Machine-learning estimates, not calculations

Cu (111) coating on Al-terminated Ti2AlC (0001) by surrogate r2SCAN+rVV10 (remark: this method has passed no lab check, and failed one on pairs that react) → work of interfacial separation per unit area 3.21 J/m^2
Au (111) (Fm-3m) grown on Pt2Si (101) (I4/mmm) by surrogate r2SCAN+rVV10 → interface separation energy 2.34 J/m^2
InGaAs2 (100) (P-4m2) [zincblende (110)] grown on C (110) (Fd-3m) by surrogate r2SCAN+rVV10 → interface separation energy 2.1 J/m^2
Pbcn AlTaO4(010) on F-43m CdTe(100) by surrogate r2SCAN+rVV10 → interface separation energy 0.55 J/m^2
Mo2C (010) (Pbcn) grown on CdCN2 (01-12) (R-3m) by surrogate r2SCAN+rVV10 (remark: this method failed a lab check: work of separation) → interface separation energy 1.98 J/m^2
Ti2AlC (0001) (P6_3/mmc) grown on Cu3PSe4 (110) (Pmn2_1) by surrogate r2SCAN+rVV10 (remark: this method failed a lab check: work of separation) → interface separation energy 3.39 J/m^2
AgAlSe2 (101) (I-42d) grown on SnF3 (100) (Fm-3m) by surrogate r2SCAN+rVV10 → interface separation energy 0.57 J/m^2
LaPt2 (111) (Fd-3m) grown on RbCl (100) (Fm-3m) by surrogate r2SCAN+rVV10 (remark: this method failed a lab check: work of separation) → interface separation energy 0.55 J/m^2